Estimates from a network trained on simulations (not first-principles results):

ML-r²SCAN+U run on Mg2ZnMnO4 in P2/c, monoclinic, (110)-oriented surface finished: ionization energy = 4.00 eV
ML-r²SCAN run on Ag3Co3Zr6O16 in P2_1, monoclinic, (100)-oriented surface finished: ionization energy = 4.75 eV